crystal  symmetry  theory  daylight through a 10 nm film [%]
Al9Ni2Sr  No. 141  ML-DFT (r2SCAN)  15.9
CaIrSn3  I4mm  ML-DFT (r2SCAN)  24.4
Sc4ZnGa3  Pmm2  ML-DFT (r2SCAN)  38.8
Ba2InBi7  P-4m2  ML-DFT (r2SCAN)  23.0
Ge2Mn4Ni  No. 166  ML-DFT (r2SCAN)  27.3
CaCu9Ga4  No. 140  ML-DFT (r2SCAN)  32.4
AgTi2  No. 63  ML-DFT (r2SCAN)  20.5
CaNa4Pd15  No. 123  ML-DFT (r2SCAN)  29.4
Zr7Sb2  P-62m  ML-DFT (r2SCAN)  22.2
Cl3Eu2O  No. 12  ML-DFT (r2SCAN)  97
V2C  Pbcn  ML-DFT (r2SCAN)  17.8
Co3Nb2Ta3  No. 47  ML-DFT (r2SCAN)  17.2
Ag3PdSr2  No. 69  ML-DFT (r2SCAN)  39.3
Mn2PtN  R3m  ML-DFT (r2SCAN)  23.0
La2Ni12P5  No. 11  ML-DFT (r2SCAN)  30.1
Ga2Zn5O3  R-3m  ML-DFT (r2SCAN)  24.3